- Tc solute in Co at 900 K: ML-DFT (r2SCAN) free energy of segregation to grain boundaries -0.24 eV
- Zr solute in Al at 750 K: ML-DFT (r2SCAN) free energy of segregation to grain boundaries -0.43 eV
- P solute in Al at 400 K: ML-DFT (r2SCAN) free energy of segregation to grain boundaries -0.63 eV
- Hf in Cu at 600 K: ML-DFT (r2SCAN) free energy of segregation to grain boundaries -0.85 eV
- In solute in Ni at 800 K: ML-DFT (r2SCAN) free energy of segregation to grain boundaries -0.73 eV
- Sn solute in Au at 800 K: ML-DFT (r2SCAN) free energy of segregation to grain boundaries -0.32 eV
- H solute in Al at 550 K: ML-DFT (r2SCAN) free energy of segregation to grain boundaries -0.20 eV
- Be in Rh at 600 K: ML-DFT (r2SCAN) free energy of segregation to grain boundaries -0.59 eV